ML estimates for known or invented materials:

compound & space group & case & method & remark & result \\
\hline
orthorhombic Ba1 Pd1 S2 & Cmcm & $\mathrm{S_{i}}$ center, at the defect's most favorable μ limit & ML-r²SCAN+rVV10 with HSE06 band edges & further charges may be stable & midgap formation energy 0.97 eV \\
monoclinic La1 O4 Ta1 & C2/c & $\mathrm{Zr_{La}}$ center, at the defect's most favorable μ limit & ML-r²SCAN with HSE06 band edges & further charges may be stable & midgap formation energy -0.38 eV \\
Na8TaNb7O24 & R3 & interstitial H, in the growth that favours it most & ML-r²SCAN with HSE06 band edges & further charges may be stable & midgap formation energy -0.22 eV \\
cubic ordered Li$_{2}$CdBr$_{1.6}$Cl$_{2.4}$ & Fd$\bar{3}$m & $\mathrm{H_{i}}$ center & an ML model of the study of a defect (r²SCAN, against HSE06's band edges) & further charges may be stable & E$_{form}$ (mid-gap Fermi level, growth conditions favoring the defect) 1.41 eV \\
orthorhombic O9 Sm1 Ta3 & Pnma & $\mathrm{Vac_{Ta}}$ center, at the defect's most favorable μ limit & ML-r²SCAN with HSE06 band edges & further charges may be stable & midgap formation energy 5.60 eV \\
monoclinic P8 Sr5 & C2/m & $\mathrm{As_{P}}$ center, at the defect's most favorable μ limit & ML-r²SCAN+rVV10 with HSE06 band edges & further charges may be stable & midgap formation energy -0.04 eV \\
ZnGa4As4S & R3m & interstitial H, in the growth that favours it most & ML-r²SCAN with HSE06 band edges & further charges may be stable & midgap formation energy 1.97 eV \\
tetragonal As4 Mg1 & P4$_{1}$2$_{1}$2 & $\mathrm{Ge_{As}}$ center, at the defect's most favorable μ limit & ML-r²SCAN with HSE06 band edges & further charges may be stable & midgap formation energy 0.45 eV \\
orthorhombic O2 Zr1 & Pbca & $\mathrm{Nb_{Zr}}$ center, at the defect's most favorable μ limit & ML-r²SCAN with HSE06 band edges & further charges may be stable & midgap formation energy -0.15 eV \\
Be2Zn3Hg3Te8 & P2/m & Hg vacancy, in the growth that favours it most & ML-r²SCAN+rVV10 with HSE06 band edges & further charges may be stable & midgap formation energy 0.21 eV \\
ScGa3N4 & Cm & Zn on Ga's site, in the growth that favours it most & ML-r²SCAN with HSE06 band edges & further charges may be stable & midgap formation energy 1.22 eV \\
orthorhombic Ca1 Si1 Sr1 & Pnma & $\mathrm{La_{Sr}}$ center, at the defect's most favorable μ limit & ML-r²SCAN with HSE06 band edges & further charges may be stable & midgap formation energy -0.11 eV \\